Surrogate-model predictions

{"formula": "crystalline InGaZnO4, with Ga and Zn ordered in rows", "case": "first-neighbour pair formed by the O interstitial and Ge substituting for In", "xc": "ML-HSE06", "remark": "shallow levels aren't counted", "E_C − ε(+1/-1) [eV]": 0.54}